Estimates, from a fitted model

# ML-estimated lattice constant c [Å]; ML-estimated volume per atom [Å³]; ML-estimated modulus of compression [GPa]; ML-estimated Debye temperature [K]; ML-estimated T_m [K]
DyZrSi (P4/nmm) | 8.1, 22, 87, 310, 2200
Os0.21Co6.79B3 (P63mc) | 5.8, 9.2, 253, 530, 1500
NdAgGe (P-62m) | 4.14, 22, 85, 300, 1600
K0.95Rb0.05YF4 (P-6) | 6.6, 14.6, 59, 360, 1200
Lu2BaO4 (I4/mmm) | 12.4, 15.1, 124, 360, 2400
PbMo2Ga2 (P4/mbm) | 6.8, 17.7, 119, 290, 1300
NaNiF6 (R-3) | 13.1, 11.9, 23.9, 320, 550
GdBAu (P63mc) | 5.9, 17.2, 116, 250, 1600
BrNd5Zr3 (P63/mcm) | 8.4, 29, 49.8, 190, 1300
Ag2NiSiS4 (I-42m) | 10.0, 19.5, 62, 230, 1100
Ho7MnI12 (R-3) | 14.5, 37, 22.1, 130, 1100
stannite CdAg2SnS4 | 11.7, 24, 52, 200, 1200
SrNiBO3Br (P-6) | 9.2, 14.9, 66, 340, 1500
KEu(BeAs)4 (I4/mmm) | 13.1, 19.4, 48.7, 300, 1600
ScLa2BrO4 (P4/mmm) | 11.0, 17.3, 80, 340, 2100
YNiBN (P4/nmm) | 8.4, 11.6, 179, 540, 1900